Estimates, from a fitted model

# ML-estimated forbidden gap [eV]; ML-estimated Debye characteristic temperature [kelvins]
Ca3Si0.21Ge0.79O is 0.8 436
Sb2Se1.97O1.03 is 1.3 196
Cd1 Na1 P1 is 1.1 287
BSe0.2S0.8 is 3.0 442
Tb2MnPbO6 is 1.7 358
Bi1 Fe4 In3 O12 is 2.0 451
Ta3S3.5O1.5 is 0.42 282
H1 N1 Zr1 is 2.4 587
CrFe0.2B1.8Ba6O12 is 1.8 274
Cs2 O13 P4 Si1 (P-1) is 7.7 376
Sm(TlS)3 is 1.7 150
Fm-3m Cs2WO0.7Br5.3 is 1.0 115
GaSe0.51Te0.49 is 1.7 193
Ba1 Li2 Pt1 Se4 is 1.2 206
Ag2CoO2Pb2Se2 is 0.9 176
Tb0.1Ga1.9O3 is 5.0 552
Cs2 F6 Fe1 K1 is 4.0 256
Cd4 Lu1 O14 Ru2 Sm3 is 1.5 383
I-42d LiGa0.5In0.5Te2 is 1.9 186
Fe2 H8 Mg1 Sr1 is 2.1 489
KSrP0.5As0.5S4 is 3.1 236
La6 Na1 O16 Sb3 is 4.6 406
C1 I3 is 2.4 110
KTa0.8Nb0.2O3 is 3.4 480
Fd-3m Y2Mn2S0.05O6.95 is 1.8 609
CsNaLu8Se13 is 1.8 189
Ba2 O18 Ta4 Te3 is 3.9 318
P4/nmm Ba2PO is 1.3 215
Mg0.75Zn0.25S is 4.5 363
Pna21 Li0.97InCu0.03S2 is 3.2 290
Hg1 Se4 Sn1 Sr1 is 2.1 171
As0.93P0.07 is 0.67 247